Crystal  Space group  System  Theory  Remark  Result
TiBaAs2  Cccm, no. 66  As_Ti–Ti_As double antisite, charge: 0  ML-r²SCAN  -  close anti-site pair energy 3.58 eV
PrTlTe2  R-3m, no. 166  Te self-interstitial (Te_i), at the allowed chemical potentials that minimize its formation energy  ML-r2SCAN+rVV10 with HSE06 band edges  further charges may be stable  formation energy with the Fermi level at midgap 1.57 eV
amorphous As6Se90Si4  -  -  ML-r2SCAN+D3  a learned potential made the glass  ΔE_form 0.02 eV atom⁻¹
TiU2Y2Nd2O13  Pnma, no. 62  -  ML-HSEsol  4f levels left out  predicted VBM–CBM gap 2.63 eV
Mg2GeO4  P4122  Mg migration by the vacancy mechanism, charge: 2, path: the easiest  ML-r2SCAN on a learned potential's paths  -  migration energy ΔE_m 0.57 eV
Sr3P2H4  R-3m  -  ML-r2SCAN+rVV10  -  predicted VBM–CBM gap 1.44 eV
Fe5Si3 on ZnO(000-1)  -  -  ML-r²SCAN  -  interfacial energy 0.94 J m-2
MoRuBi4  P21212  Mo and Ru on each other's sites, charge: 0  ML-r²SCAN  -  close anti-site pair energy 0.46 eV